Output of a DFT surrogate:

When CsReCl4 in Ama2 is calculated with ML-r2SCAN+rVV10, the estimated band gap is 1.14 eV.
When amorphous (ZnO)0.86(ZrO2)0.14 is calculated with ML-r2SCAN+rVV10 (remark: a learned potential made the glass), the formation energy is -1.93 eV/atom.
When GaNbTeO6 in No. 2 is calculated with ML-r2SCAN, the estimated band gap is 3.29 eV.
We ran ML-r2SCAN on amorphous In15Ge24Se61 (at.%) (remark: a learned potential made the glass) and found that its static dielectric constant is 13.7.
When a (001)-oriented Ba2PrAsS2 surface in No. 139 is calculated with ML-r2SCAN+rVV10 (remark: 4f levels left out), the ionization energy is 3.15 eV.
We ran ML-r2SCAN+rVV10 on TiAl(101)/N-terminated ε-Fe2N-structured Ta2N(0001) (remark: this method failed a lab check) and found that its work of separation is 4.03 J/m².
We ran ML-HSE06 with spin–orbit coupling on the interface of Zn0.875Cd0.125Se with ZnS0.8125Se0.1875 on a (001) AlP0.9375Sb0.0625 substrate (remark: this method failed a lab check) and found that its electron barrier from the first layer into the second is 0.27 eV.
We ran ML-r2SCAN+rVV10 with HSE06 band edges on a missing sulfur atom in barium silver neptunium sulfide (Ba2Ag2NpS5) in No. 12 (at the allowed chemical potentials that minimize its formation energy) (remark: further charges may be stable) and found that its formation energy with Fermi level in mid gap is 1.90 eV.
We ran ML-r2SCAN with hybrid band edges on 4H-SiC covered by amorphous Y0.6Ca0.4O1.3 (remark: a learned potential made the glass; this method failed a lab check) and found that its electron barrier is -0.31 eV.
We ran ML-HSE06 on Na2TaSbO6 in No. 146 and found that its estimated band gap is 4.81 eV.
When cesium thallium hafnium fluoride (CsTlHfF6) in No. 149 is calculated with ML-r2SCAN, the electron effective mass is 0.98 electron masses.
We ran ML-HSE06 on BaSr7Ca4Sb7N in P-3m1 and found that its estimated band gap is 1.19 eV.
We ran ML-r2SCAN on a (010)-oriented ordered Hg0.125Mg0.875InPS surface in No. 1 and found that its surface energy is 0.61 J/m².
When calcium zirconium antimonide (CaZrSb2) in No. 166 is calculated with ML-r2SCAN+rVV10, the bulk modulus is 60 GPa.
When the (20-21) surface of PtTe in P63/mmc is calculated with ML-r2SCAN+rVV10, the surface energy is 0.58 J/m².
When PoCd2TeSe2 in No. 36 is calculated with ML-r2SCAN+rVV10, the shear modulus is 10.4 GPa.